According to ML-r²SCAN, SrIrTeO6 [P312] (at 300 K) has an isotopically pure lattice thermal conductivity of 6.5 W/(m K).
At the ML-r²SCAN level, a (011)-oriented KAgZn2Sb2Se6 surface [I222, no. 23] shows an ionization energy of 5.13 eV.